Surrogate-model predictions

Fm-3m TaN(100) on Pa-3 FeS2(100)
functional: surrogate r2SCAN+rVV10
remark: this method failed a lab check: work of separation
work of separation: 1.51 J m-2

Rh (111)/La10Si8O3 (10-10) stack
functional: surrogate r2SCAN+rVV10
work of separation: 3.8 J m-2